Surrogate-model predictions

At the estimated HSE06 level, a complex of one F atom in place of a host Ge atom and one P atom in place of a host Ge atom at nearest-neighbour separation in diamond-cubic Ge shows a pair binding energy at total charge -2 of 1.36 eV.
At the ML-predicted HSE06 level, Li substituting for Hf directly beside a single F atom replacing O in monoclinic HfO2 [P21/c] (remark: shallow levels aren't counted) shows a ε(0/-2) − E_V of 1.5 eV.
At the ML-estimated HSE06 level, interstitially diffusing Sb, q = -1 in silicon shows a migration barrier of 0.8 eV.
At the ML-estimated HSE06 level, migration of interstitial N in GaP [F-43m] (zinc-blende, charge -2) shows a diffusion barrier of 1.44 eV.
At the ML-predicted r2SCAN level, Sn on interstitial sites in the +2 charge state in hexagonal La2O3 shows a migration barrier of 1.17 eV.
According to ML-predicted HSE06, the Cu-on-Zn substitution as a nearest neighbour of Cu at a site normally held by Zn in wurtzite ZnO (remark: shallow levels aren't counted) has a transition level for +1/0 relative to the VBM of 0.23 eV.
At the ML-r2SCAN level, diffusing Ru interstitials with charge +1 in zinc-blende BAs shows a migration enthalpy of 1.85 eV.
At the estimated HSE06 level, Cl substituting for O paired with Si substituting for O in monoclinic ZrO2 [P21/c] (remark: shallow levels aren't counted) shows a +1/-1 level relative to the VBM of 3.19 eV.
According to ML-predicted HSE06, N at an O site paired with the Si vacancy in α-quartz SiO2 [P3221] (remark: shallow levels aren't counted) has a transition level above valence band (+1/0) of 2.85 eV.
According to ML-predicted HSE06, Si substituting for F and Nb occupying one Ca site on neighbouring sites in CaF2 [Fm-3m] has a reaction energy gain for Nb_Ca(-1) + Si_F(-2) → Nb_Ca–Si_F(-3) of 1.23 eV.
At the estimated HSE06 level, the 1NN complex of the Ge-on-In substitution with Sn substituting for In in crystalline InGaZnO4, with Ga and Zn ordered in rows shows a binding energy (positive if they attract) (between neutral defects) of -0.39 eV.
At the ML-HSE06 level, an extra, interstitial O atom beside a Cl_i interstitial in zinc-blende GaAs (remark: shallow levels aren't counted) shows a transition level for +1/-1 relative to the VBM of 0.73 eV.